Machine-learning estimates, not calculations

{"compound": "Ta2Ni(211)/Nb(110) stack", "method": "estimated r2SCAN+rVV10", "ideal work of separation [J/m^2]": 4.62}
{"compound": "Ce(001) on SnO2(101) (rutile structure)", "method": "estimated r2SCAN+rVV10", "remark": "this method failed a lab check: a work of adhesion's change between two substrates", "ideal work of separation [J/m^2]": 6.24}
{"compound": "NbRh3(111)/TiAl3(101) stack", "method": "estimated r2SCAN+rVV10", "ideal work of separation [J/m^2]": 4.47}
{"compound": "Ca(111) on Sb2O3(100) (valentinite structure)", "method": "estimated r2SCAN+rVV10", "remark": "this method failed a lab check: a work of adhesion's change between two substrates", "ideal work of separation [J/m^2]": 0.76}
{"compound": "Zr(0001) in contact with PtSi(011)", "method": "estimated r2SCAN+rVV10", "remark": "this method has passed no lab check, and failed one on pairs that react", "ideal work of separation [J/m^2]": 4.07}
{"compound": "NiAl(110)/WC(11-20) stack", "method": "estimated r2SCAN+rVV10", "ideal work of separation [J/m^2]": 3.64}
{"compound": "CoAl(110) in contact with W2C(101)", "method": "estimated r2SCAN+rVV10", "remark": "this method has passed no lab check, and failed one on pairs that react", "ideal work of separation [J/m^2]": 3.74}
{"compound": "Mg2GeO4(110)/LaYO3(100) stack", "method": "estimated r2SCAN+rVV10", "ideal work of separation [J/m^2]": 2.66}
{"compound": "I4/mcm Co2B(101) on Pnna BiNbO4(110)", "method": "estimated r2SCAN+rVV10", "remark": "this method failed a lab check: work of separation", "ideal work of separation [J/m^2]": 1.6}
{"compound": "LiPd(10-10)/NaRhO2(10-14) stack", "method": "estimated r2SCAN+rVV10", "remark": "this method failed a lab check: work of separation", "ideal work of separation [J/m^2]": 1.74}
{"compound": "NdB6(111)/ScAl3(110) stack", "method": "estimated r2SCAN+rVV10", "ideal work of separation [J/m^2]": 1.79}
{"compound": "Fm-3m Li2Se(110) on R-3m RbTbSe2(10-14)", "method": "estimated r2SCAN+rVV10", "ideal work of separation [J/m^2]": 0.51}
{"compound": "B6As(0001)/TiO2(101) (I41/amd) stack", "method": "estimated r2SCAN+rVV10", "ideal work of separation [J/m^2]": 2.29}
{"compound": "Sn(100) in contact with CoSi(001)", "method": "estimated r2SCAN+rVV10", "remark": "this method has passed no lab check, and failed one on pairs that react", "ideal work of separation [J/m^2]": 1.82}
{"compound": "NdS(100)/TiO(20-1) stack", "method": "estimated r2SCAN+rVV10", "ideal work of separation [J/m^2]": 1.62}
{"compound": "MgPdF6(01-12)/cubic C(110) stack", "method": "estimated r2SCAN+rVV10", "ideal work of separation [J/m^2]": 1.4}
{"compound": "KSnAs(10-10)/BaAgP(10-10) stack", "method": "estimated r2SCAN+rVV10", "ideal work of separation [J/m^2]": 0.68}
{"compound": "PdS(101)/cubic LaAlO3(110) stack", "method": "estimated r2SCAN+rVV10", "ideal work of separation [J/m^2]": 1.34}
{"compound": "Pnnm NiSb2(010) on Fm-3m ScB12(110)", "method": "estimated r2SCAN+rVV10", "ideal work of separation [J/m^2]": 2.11}
{"compound": "TiAl3(001)/HoRh(100) stack", "method": "estimated r2SCAN+rVV10", "ideal work of separation [J/m^2]": 4.31}
{"compound": "NiSb2(110)/Ti2AlC(0001) stack", "method": "estimated r2SCAN+rVV10", "ideal work of separation [J/m^2]": 3.73}
{"compound": "Cmc21 HfGeTe4(010) on R-3m RbHoO2(10-11)", "method": "estimated r2SCAN+rVV10", "ideal work of separation [J/m^2]": 0.42}
{"compound": "SiSe2(110)/LiF(100) stack", "method": "estimated r2SCAN+rVV10", "ideal work of separation [J/m^2]": 0.18}
{"compound": "Sr4P2O(001)/TiS3(001) stack", "method": "estimated r2SCAN+rVV10", "ideal work of separation [J/m^2]": 0.68}